Estimates, from a fitted model

For each compound: ML-estimated linear thermal expansion coefficient [10⁻⁶/K]; ML-estimated volume per atom [Å³]; ML-estimated polycrystalline Young's modulus [gigapascals]; ML-estimated Debye θ [K]
Te2Os0.95V0.05 (Pa-3, #205) 8 22.0 188 292
Ni2TiO4 10 10.27 198 581
LaBr3O9 29 15.74 46.5 257
KHf2BiO6 6.7 14.04 187 402
ScSO5H 10 11.77 82 462
Zn3InN3 (P63/mmc, #194) 10 12.59 162 416
Au15Pt (P-6m2, #187) 14 16.80 85 170
KTb(CrO4)2 15 15.16 56 316